Approximate values from a learned model for materials that may not exist

At the ML-r2SCAN+U+rVV10 level, CuNd3O6 (space group P2/m) shows an E_form of -2.98 eV/atom. According to ML-r2SCAN+rVV10, glassy GeSbTe (atomic ratio Ge:Sb:Te = 35:36:29) (remark: a learned potential made the glass) has a density of 5.75 g/cm3.